Surrogate-model predictions

We ran estimated HSE06 on H in an interstitial position paired with vanadium in an interstitial position in wurtzite GaN and found that its binding energy (positive if they attract) (H_i(-1) + vanadium_i(+1) → H_i–vanadium_i(0)) is 1.6 eV.
When vanadium (V, which isn't a vacancy) on Si's site next to interstitial O in diamond cubic Si [Fd-3m] is calculated with estimated HSE06, the binding energy (positive if they attract) (between neutral defects) is 0.45 eV.
We ran ML-HSE06 on the 1NN complex of I substituting for N with the Cl_N substitutional defect in orthorhombic Si2N2O and found that its pair binding energy for a Fermi level at mid-gap is -0.15 eV.
We ran ML-predicted HSE06 on the O_Ge-Pt_Ge complex in SiGe, ordered as zinc blende (the real alloy is random) and found that its E_B (neutral) is 0.94 eV.
When interstitial Cu beside a vacancy on the Hf site in baddeleyite-type HfO2 is calculated with estimated HSE06, the binding energy for v_Hf(-1) + Cu_i(+2) → v_Hf–Cu_i(+1) is 2.9 eV.
When interstitial vanadium complexed with interstitial H in cubic BAs is calculated with estimated HSE06, the binding energy (positive if they attract) (between neutral defects) is 2.07 eV.
We ran ML-estimated HSE06 on the nearest-neighbour pair of substitutional Si on the Zr site and one Sn atom in place of a host Zr atom in monoclinic ZrO2 and found that its energy lowering upon pairing, Si_Zr(0) + Sn_Zr(0) → Si_Zr–Sn_Zr(0) is 0.31 eV.
We ran surrogate HSE06 on a complex of Ga substituting for In and the O vacancy in bixbyite In2O3 and found that its binding energy (positive if they attract) (Ga_In(0) + v_O(+2) → Ga_In–v_O(+2)) is 0.49 eV.